ML-r²SCAN+rVV10 predicts that amorphous Ti67In33 oxide (remark: a learned potential made the glass) has a formation energy per atom of -2.91 eV atom⁻¹.